Calculated results with some random noise added

Compound & Space group & Case & Theory & Remark & Result \\
\hline
α-aluminum(III) oxide & #167 & pair made of C on the O site and La on the Al site & approximate hybrid DFT (HSE06) & the host may rearrange around C_O–La_Al(+2) & (+2/0) defect level above the top of the valence band 3.45 eV \\
ordered Hf$_{0.5}$Zr$_{0.5}$O$_{2}$ & #7 & diffusion of interstitial Ag, ordered ferroelectric, 2+ charge state, unpaired electrons: 1 & approximate DFT (r2SCAN) & - & migration energy barrier along the [1 0 0] direction 1.68 eV \\
α-quartz silicon(IV) oxide & - & pair made of C on the O site and S on the O site & approximate hybrid DFT (HSE06) & C_O–S_O(-1) has rearranged away from the named sites; C_O–S_O(-2) has rearranged away from the named sites & (−1/−2) defect level above the top of the valence band 4.98 eV \\
HfO$_{2}$ (hafnium(IV) oxide) & #29 & pair made of Si on the Hf site and a H interstitial & approximate hybrid DFT (HSE06) & - & binding energy for neutral defects (energy released on pairing) 1 eV \\
4H-SiC & P63mc & Be on Si's site next to Sc on Si's site & approximate hybrid DFT (HSE06) & Be_Si–Sc_Si can rearrange into a lower defect & binding energy for $\mathrm{Be_{Si}}^{-1}$ + $\mathrm{Sc_{Si}}^{0}$ → ($\mathrm{Be_{Si}}$-$\mathrm{Sc_{Si}}$)$^{-1}$ (energy released on pairing) 1.37 eV \\